Machine-learning estimates, not calculations

When C on Ga's site next to interstitial Cr in beta-Ga2O3 (C2/m) is calculated with ML-HSE, the complex binding energy for C_Ga⁺² + Cr_i⁺³ -> (C_Ga-Cr_i)⁺⁵ (positive = bound) is -0.11 eV. When Mg on Zn's site next to interstitial Cu in zinc-blende ZnS (F-43m) is calculated with surrogate HSE, the complex binding energy for Mg_Zn⁰ + Cu_i⁺² -> (Mg_Zn-Cu_i)⁺² (positive = bound) is 0.09 eV.